Q: What does ML-r2SCAN meta-GGA give for CaRh3P [P-6m2]?
A: The predicted band gap is 0.00 eV.